Estimates from a network trained on simulations for materials that may not exist (not simulated directly):

With an ML model of a learned potential, we obtain for non-crystalline aluminum tantalum silicon oxide (Ta/(Al+Ta+Si) = 0.24, Si/(Al+Ta+Si) = 0.1) a density of 4.30 g/cm3.

Calculations on non-crystalline silicon aluminum tantalum yttrium oxide (Al/(Si+Al+Ta+Y) = 0.29, Ta/(Si+Al+Ta+Y) = 0.11, Y/(Si+Al+Ta+Y) = 0.11) with an ML model of a learned potential yield a density of 3.30 g/cm3.